Estimates for ideal, clean interfaces

When cubic LuRh2(100) grown on cubic BeSe(100) is calculated with ML-predicted r²SCAN+rVV10 (remark: this method failed a lab check: work of separation), the work of interfacial separation is 2.61 J/m².
We ran ML-predicted r²SCAN+rVV10 on orthorhombic YGe3(010) grown on trigonal Ta2C(01-11) and found that its work of interfacial separation is 3.17 J/m².